Machine-learning estimates, not calculations

We ran surrogate r2SCAN+rVV10 on a ThNi2(0001) (P6/mmm)/CsICl2(11-20) (R-3m) stack (remark: this method failed a lab check: work of separation) and found that its work of separation W_sep is 2.66 J/m2.
When Fm-3m Al(110) on I-42d CuGaSe2(101) is calculated with surrogate r2SCAN+rVV10 (remark: this method failed a lab check: work of separation), the work of separation W_sep is 1.12 J/m2.
We ran surrogate r2SCAN+rVV10 on an Ag3Sn(001) (Pmmn)/LuPO4(110) (I41/amd) stack (remark: this method failed a lab check: work of separation) and found that its work of separation W_sep is 0.43 J/m2.
We ran surrogate r2SCAN+rVV10 on P4/nmm TaMoN(001) on C2/m TaAs2(20-1) and found that its work of separation W_sep is 1.58 J/m2.
We ran surrogate r2SCAN+rVV10 on a Co2MnAl(100) (Fm-3m)/NiSi2(111) (Fm-3m) stack and found that its work of separation W_sep is 3.61 J/m2.
When a TaN(11-20) (P-6m2)/CuBr(110) (F-43m) stack is calculated with surrogate r2SCAN+rVV10 (remark: this method failed a lab check: work of separation), the work of separation W_sep is 1.75 J/m2.
We ran surrogate r2SCAN+rVV10 on Pnma Sr3SiO(100) on F-43m ZnSe(110) and found that its work of separation W_sep is 1.25 J/m2.
We ran surrogate r2SCAN+rVV10 on a CuGaSe2(110) (I-42d)/KBr(100) (Fm-3m) stack and found that its work of separation W_sep is 0.22 J/m2.
When a LaB6(111) (Pm-3m)/Co2MnSi(111) (Fm-3m) stack is calculated with surrogate r2SCAN+rVV10, the work of separation W_sep is 2.93 J/m2.
When a PrCd(111) (Pm-3m)/YH2(111) (Fm-3m) stack is calculated with surrogate r2SCAN+rVV10, the work of separation W_sep is 1.24 J/m2.
When Mo2N(001) (anti-anatase type) covered by Ca(001) is calculated with surrogate r2SCAN+rVV10 (remark: this method has passed no lab check, and failed one on pairs that react), the work of separation W_sep is 1.76 J/m2.
We ran surrogate r2SCAN+rVV10 on a Ru(10-10) (P63/mmc)/FePd(001) (P4/mmm) stack and found that its work of separation W_sep is 5.75 J/m2.